Estimates for ideal, clean interfaces

[estimated r2SCAN+rVV10] Fm-3m InTe(110) on P63/mmc Re(10-11): work of interfacial separation = 2.48 J/m2